Machine-learning estimates, not calculations

Compound; Method; Remark; Interface separation energy [J/m^2]
I4/mmm Pa(110) on P63/mmc CuScO2(11-20); surrogate r²SCAN+rVV10; this method failed a lab check: work of separation; 2.91
hexagonal Tb(10-11) on a cubic TaN(100) substrate; surrogate r²SCAN+rVV10; -; 2.83